Estimates, from a fitted model

# ML-estimated band gap energy [electron volts]; ML-estimated formation enthalpy per atom [eV atom⁻¹]; ML-estimated Debye temperature [kelvin]; ML-estimated volume per atom [Å³]; ML-estimated bulk modulus [GPa]
SrGa2As2 | 0.74, -0.76, 292, 24.1, 60
Li3InBi2O6 | 2.7, -1.69, 309, 12.95, 68
Eu2FeSi2Se0.6S5.4O | 2.0, -1.63, 275, 22.1, 52
Sn2BiS1.6Te0.4Br3 | 1.5, -0.60, 148, 30.1, 23.3
R-3m Cs0.85Rb0.15InSe2 | 2.6, -1.09, 141, 35.2, 18.2
I-4 Ag0.1015Cu1.9285Zn1.04Ge0.66Si0.31Se4 | 1.5, -0.46, 262, 21.6, 68
Rb2NaInCl6 | 4.6, -1.95, 205, 28.0, 21.2
YbSmO3 | 4.2, -3.78, 395, 13.90, 153
SnS1.86Se0.14 | 2.0, -0.52, 231, 23.0, 31.5
CsSmGeS4 | 3.2, -1.51, 197, 27.8, 24.4
Y0.05Nd0.95VO4 | 3.6, -3.17, 399, 14.37, 115
AgGa(GeS3)2 | 2.8, -0.56, 250, 22.2, 35.2
Gd3AlS6 | 2.9, -2.11, 285, 22.4, 74
Ag7PO6 | 1.9, -0.79, 197, 14.46, 80
CsTbAgC2N3 | 3.6, -0.51, 187, 21.3, 35.0
Ca2EuOsO6 | 1.5, -2.68, 413, 12.89, 140